Estimates, from a fitted model

For each compound: ML-estimated modulus of rigidity [gigapascals]; ML-estimated average volume per atom [Å³]; ML-estimated formation enthalpy [eV/atom]; ML-estimated highest optical mode frequency [cm⁻¹]; ML-estimated Debye temperature θ_D [K]
LaCo$_4$Zn is 35.5 15.08 -0.14 270 277
FeNbV is 79 14.20 -0.12 340 416
Ba4TiRu2O10 is 47.0 14.51 -2.6 770 346
Mn2.18Cu0.25Fe0.47Ca0.12Al1.98Si3O12 is 94 9.89 -2.9 1000 708
TaCrSiO$_6$ is 107 10.86 -2.9 1000 581
Zr$_3$SN is 84 16.32 -1.6 470 388
Fe$_{1.35}$Co$_{2.65}$ is 76 11.61 -0.07 280 443
Os$_{0.95}$Co$_{0.05}$ is 256 13.95 -0.01 240 469
ZrB4 is 198 9.06 -0.66 1100 930
Al(PdP)$_2$ is 46.1 15.30 -0.58 480 288
InCl3 is 7.8 26.5 -1.4 310 166
LaNiPt0.2Sn0.8 is 29.8 22.2 -0.71 200 229
Zr$_{0.5}$C$_{0.5}$N$_{0.935}$ is 47.7 12.56 -1.0 1800 427
CrH$_8$C$_4$P$_2$O$_4$ is 9.1 11.40 -0.61 3100 306
Fe$_{0.96}$Cr$_{1.04}$Se$_3$ is 27.2 19.65 -0.55 290 246
cubic Tm$_3$Cd$_8$Pt$_4$ (space group Fm-3m) is 34.7 20.0 -0.64 190 199